Estimates, from a fitted model

Columns: ML-estimated electron work function [eV]; ML-estimated modulus of rigidity [GPa]; ML-estimated volume per atom [Å^3]; ML-estimated elastic modulus E [GPa]; ML-estimated characteristic Debye temperature [K]
Yb0.99Sm0.01O: 2.64 71 14.4 172 365
Sm7O12: 4.50 58 15.0 152 375
Ta6Mn7: 4.16 110 14.1 264 361
SnH6CS3N: 4.86 7.3 14.2 17.9 221
SiCdLi2: 2.95 29 16.8 71 345
CaP: 3.25 34 24 83 409
Bi1.8As0.2S1.85Se1.15: 5.14 19 26 46.5 178
aluminium monoselenide: 5.36 18 24 45.1 243
Ca0.5La0.5B6: 2.79 150 9.8 343 897
Mn(AlTe2)2: 4.91 17 31 42.2 199
BrInSe: 5.12 10 30 26.9 147
CrPtS4: 5.25 41 17.7 98 299
N11H21: 4.91 6.8 7.9 16.8 338
trirubidium phosphide: 2.02 5.3 41 14.0 142
TmNiAu: 3.65 42 17.7 116 231
GdAl6: 3.96 43 19.2 105 404
Ni3O4Zn: 5.32 80 9.4 209 554
Ca2S: 2.75 19 29 48.2 330
La0.96Eu0.04AlO3: 4.49 110 10.9 279 564
DyTbO3 [P63cm]: 4.06 68 14.9 179 393
ZrS1.84Se0.16: 5.32 26 23 63 273
Ce0.6Ni0.4B6: 3.51 140 8.9 352 809
Zn0.91Sn1.09N2: 4.84 70 13.6 178 442